Predictions of a model fitted to DFT for real and hypothetical materials (not calculations)

Q: What does ML-r2SCAN give for AgAu4Bi (space group Cmmm)?
A: The formation enthalpy is 0.05 eV per atom.

Q: What does ML-r2SCAN+U give for Ag8O27Ru8 (space group P-4m2)?
A: The formation enthalpy is -0.75 eV per atom.